hexagonal PtRhB2 (space group P63/mmc); ML-r2SCAN; formation energy per atom: -0.2 eV per atom
tetragonal Cr4Ni2B3F24 (space group P42/mnm); ML-HSE06; estimated VBM–CBM gap: 3.7 eV
amorphous Ge9In19O54Te18; ML-r2SCAN+rVV10 (remark: a learned potential made the glass); ρ: 6.0 g cm⁻³
triclinic C9H14O4S (space group P-1); ML-r2SCAN (remark: without LO-TO splitting); top zone-centre optical mode: 3180 cm⁻¹
tetragonal ordered MgTe0.75S0.25 (space group P-4m2); ML-r2SCAN and r2SCAN+rVV10; electronic dielectric constant: 4.8
Tl2InTaS5 (space group I4/m), S migration by the interstitial mechanism, path: the easiest; ML-r2SCAN+rVV10 on a learned potential's paths; activation barrier for hopping: 0.6 eV
C4H10NO5P (space group P-1); ML-HSE06; electronic dielectric constant: 2.4
amorphous Mg56La25Si19 oxynitride with 26% N; ML-r2SCAN (remark: a learned potential made the glass); estimated gap with tail states: 2.7 eV
orthorhombic Ta6Cr5Mn (space group Immm); ML-r2SCAN; estimated VBM–CBM gap: 0.0 eV
junction between In0.25Al0.1875Ga0.5625As and AlP0.5625Sb0.4375, pseudomorphic on In0.3375Al0.6625As(110); ML-HSE06+SOC (remark: this method failed a lab check); conduction-band offset (AlP0.5625Sb0.4375 minus In0.25Al0.1875Ga0.5625As): 0.3 eV
MgSi3 (space group P-3); ML-TASK; estimated VBM–CBM gap: 0.0 eV
tetragonal MgFe3Te4 (space group P-4m2); ML-r2SCAN+rVV10; effective hole mass: 2.6 m_e
Ta3Mn2Cr4Si12Sn6 (space group C2), (20-1) surface; ML-r2SCAN; WF: 4.5 eV
orthorhombic Ba3AgAl4 (space group Pmmn); ML-r2SCAN; estimated VBM–CBM gap: 0.0 eV
orthorhombic KRb3Mg2Pb2 (space group Pna21); ML-r2SCAN; effective hole mass: 1.3 m_e
monoclinic IrSb2 (space group P21/c), As atom occupying a Sb lattice site, in the growth limit that most favours this defect; ML-r2SCAN with HSE06 band edges (remark: further charges may be stable); midgap formation energy: 0.2 eV